Within ML-DFT-HSE06, an interstitial H atom (H_i) in cubic zirconium tungstate in P213, No. 198 (remark: further charges may be stable) is found to have a trap level E_t − E_v (0/-) of 4.58 eV.